# Surrogate-model predictions for known or invented materials

CsK2Lu3Te12(001) surface (space group P4/nbm) by ML-PBEsol => surface energy 0.26 J/m2
Nb3ZnN (space group Pm-3m), (100) surface by ML-r2SCAN => surface energy 1.87 J/m2
Co6NiPt5 (space group Immm), (011) surface by ML-r2SCAN => surface energy 2.16 J/m2
RhPt6In (space group C2/m), (11-1) surface by ML-r2SCAN => surface energy 1.74 J/m2
CuHgPu2O8(110) surface (space group Pm) by ML-r2SCAN => surface energy 0.48 J/m2
SnGe2Si (space group I-42d), (116) surface by ML-r2SCAN+rVV10 => surface energy 1.15 J/m2
Ca2GaSiN(001) surface (space group P2_1/m) by ML-r2SCAN => surface energy 0.77 J/m2
Cd3Zn12SnTe16(001) surface (space group I-4m2) by ML-r2SCAN => surface energy 0.33 J/m2
Mg2MnMoN4(001) surface (space group Pm) by ML-r2SCAN => surface energy 1.21 J/m2
NiIr2Zn5 (space group I4/mmm), (101) surface by ML-r2SCAN => surface energy 1.65 J/m2
rock-salt-derived Mg2NbN3(111) surface (space group C2/m) by ML-r2SCAN => surface energy 1.46 J/m2
UPt6Cd (space group P4/mmm), (111) surface by ML-r2SCAN => surface energy 1.72 J/m2